ML estimates for materials that may not exist (not calculations)

Calculations on P_O in calcium orthoborate in R-3c (growth conditions most conducive to defect formation) with ML-r2SCAN with HSE06 band edges (remark: further charges may be stable) yield an E_form at the VBM (q = -1) of 6.75 eV.
Calculations on Te on Sb's site in K2AgSb in Cmcm (in the growth that favours it most) with ML-r2SCAN+rVV10 with HSE06 band edges (remark: further charges may be stable) yield an E_form at the VBM (q = -1) of 3.58 eV.
Calculations on Co_Mg in Li2MgSi in P-43m (growth conditions most conducive to defect formation) with ML-r2SCAN with HSE06 band edges (remark: further charges may be stable) yield an E_form at the VBM (q = -1) of 1.43 eV.
Calculations on interstitial H in BaZn2Ge2O7 in Cmcm (in the growth that favours it most) with ML-r2SCAN with HSE06 band edges (remark: further charges may be stable) yield an E_form at the VBM (q = -1) of 5.56 eV.
With ML-r2SCAN+rVV10 with HSE06 band edges, we obtain for As_Se in Cu2HgSiTe2Se2 in C2 (growth conditions most conducive to defect formation) (remark: further charges may be stable) an E_form at the VBM (q = -1) of 0.98 eV.
Calculations on Se_Cl in Pb2BrCl3 in R-3m (growth conditions most conducive to defect formation) with ML-r2SCAN+rVV10 with HSE06 band edges (remark: further charges may be stable) yield an E_form at the VBM (q = -1) of 2.57 eV.
With ML-r2SCAN with HSE06 band edges, we obtain for F_S in thallium indium disulfide in I4/mcm (growth conditions most conducive to defect formation) (remark: further charges may be stable) an E_form at the VBM (q = -1) of 2.36 eV.
With ML-r2SCAN+rVV10 with HSE06 band edges, we obtain for V_S in Zn4SSe3 in R3m (growth conditions most conducive to defect formation) (remark: further charges may be stable) an E_form at the VBM (q = -1) of 4.24 eV.